Throughout this document, values are a machine-learned model's estimates of what the named functional would produce, not calculations or measurements. Some random noise has been added.

With the estimated HSE06 functional, the defect-pair binding energy for α-quartz SiO2 containing the Pt-on-Si substitution and the Ca_Si substitutional defect as nearest neighbours (remark: all defects neutral) works out to 3.1 eV.
Within the estimated HSE06 approximation, the pair binding energy (energy of the isolated neutral defects minus that of the neutral pair) for the 1NN complex of Pt occupying one Ga site with one Ti atom in place of a host Ga atom in In0.5Ga0.5As, with In and Ga in alternate (001) planes (the real alloy is mostly random) takes the value 0.29 eV.
The predicted binding energy (separated minus paired, all defects neutral) for a pair of adjacent defects in wurtzite AlN comprising the Pt interstitial and O substituting for N, using estimated HSE06, is 1.2 eV.
In the case of interstitial Pd in the first coordination shell of the As_O substitutional defect in SnO (P4/nmm), the binding energy (neutral pair relative to its separate neutral parts, positive if bound) from estimated HSE06 is about 0.82 eV.
Note that the estimated HSE06 complex binding energy (sum of the two neutral formation energies minus that of the neutral pair) for a complex of Hf occupying one Ga site and a single Mn interstitial at nearest-neighbour separation in wurtzite GaN is 0.96 eV.
For a system consisting of the Mo_i defect adjacent to a single Ti interstitial in Cu2O, the estimated HSE06 neutral binding energy (referenced to the two isolated neutral defects, positive if pairing is favoured) is about 1.23 eV.
Entry for the nearest-neighbour pair of a single Te atom replacing As and Fe at a site normally held by Al in zinc-blende AlAs: estimated HSE06 binding energy (energy released when two neutral defects form a neutral pair) = 0.8 eV.
Applied to the Zn monovacancy as a nearest neighbour of the Sb-on-Se substitution in ZnSe (F-43m) (remark: all defects neutral), estimated HSE06 gives the pair binding energy as 1.2 eV.
Our estimated HSE06 estimate of the pairwise binding energy for an interstitial F atom with B at an interstitial site as its nearest neighbour in hexagonal La2O3 (remark: all defects neutral) is about 4.4 eV.
Note that the estimated HSE06 complex binding energy (sum of the two neutral formation energies minus that of the neutral pair) for substitutional Fe on the C site immediately neighbouring interstitial Nb in C is 6.0 eV.
Next is H at an interstitial site captured by the Sn monovacancy in litharge-type SnO (remark: all defects neutral), where estimated HSE06 puts the pairwise binding energy at 1.4 eV.
This section concerns a pair of adjacent defects in SiC (P63mc) comprising substitutional Cl on the C site and interstitial N, whose pair dissociation energy (energy needed to split the neutral pair into isolated neutral defects) in estimated HSE06 is 3.1 eV.
Checked the estimated HSE06 binding energy (separated minus paired, all defects neutral) for a complex of Pt occupying one Zr site and the V_Zr defect at nearest-neighbour separation in HfZrO4 and got 0.85 eV.
In the estimated HSE06 description of a defect pair in CdTe with a single Zr interstitial next to the Te vacancy (remark: all defects neutral), the pairwise binding energy is 1.65 eV.
For an extra S atom on the monolayer and Al occupying one W site side by side in monolayer WSe2, the estimated HSE06 defect-pair binding energy (all species neutral, positive for attraction) is 0.50 eV.
When one F atom in place of a host O atom as a nearest neighbour of a single As atom replacing Al in Al2O3 (R-3c) is treated with estimated HSE06, the pair dissociation energy (energy needed to split the neutral pair into isolated neutral defects) is 1.4 eV.
Estimated HSE06 puts the binding energy (energy released when two neutral defects form a neutral pair) for a vacancy left by a missing La atom and Zr at an interstitial site in adjacent positions in the La2O3 (P-3m1) lattice at about 9.2 eV.
